Within an ML model of a learned potential, a-Te0.58Sb0.17Se0.15Ga0.1 is found to have a density of 5.64 g/cm³.